Estimates, from a fitted model

Columns: ML-estimated C44 [GPa]; ML-estimated total thermal conductivity [W m⁻¹ K⁻¹]; ML-estimated Debye temperature [K]; ML-estimated formation enthalpy [eV/atom]; ML-estimated Young's modulus [gigapascals]
Hf₂Nd₂Se₂O₅: 57 3.08 341 -3.3 157
Al₄GdPtGe₂: 55 15.3 352 -0.69 133
R-3c LaNdO3: 59 2.33 374 -3.7 151
Pd₁.₄Ag₀.₆Pt₃: 87 63 260 -0.03 180
Nb₂Ru₃I₁₉: 9.3 0.74 113 -0.35 18.7
Mn₀.₉₉Mg₀.₀₁: 101 5.8 425 -0.06 182
K₂PdI₆: 6.6 0.69 110 -0.8 13.4
Y3Ag4: 28.5 19.2 225 -0.31 71